Learned estimates of DFT results

Within ML-r2SCAN+rVV10, ZnMgTeS7 in P21, no. 4 is found to have a vibrational free energy (600 K) of -130 meV/atom. Y4AlCBi in Cmcm, no. 63 was studied in ML-r2SCAN meta-GGA, where its reflectance (633 nm) equals 44 %. Within ML-r2SCAN meta-GGA, Fe4VAl2DyGe3 in Fm-3m, no. 225 (remark: 4f moments left out) is found to have a magnon bandwidth of 592 meV. Within ML-r2SCAN meta-GGA, V3TmO9 in C2/c, no. 15 is found to have a highest longitudinal phonon frequency at gamma of 1068 cm-1. the BeSiN2 (010)/SiS2 (110) heterojunction was studied in ML-r2SCAN+rVV10 with HSE06 band edges, where its conduction offset (film less substrate) equals 3.0 eV. Within ML-r2SCAN+rVV10 shifted to the HSE06 gap, SnAt2 in P-3m1, no. 164 is found to have a refractive index at 589 nm (along c) of 3.5. Within ML-r2SCAN meta-GGA, neutral V(Sm) in PtSmSi in I41md, no. 109 (remark: 4f moments left out) is found to have a change of the net moment by a vacancy of -0.01 μB. Within ML-r2SCAN meta-GGA, Fe3GeH in Pm-3m, no. 221 is found to have a volume of 10 Å³/atom.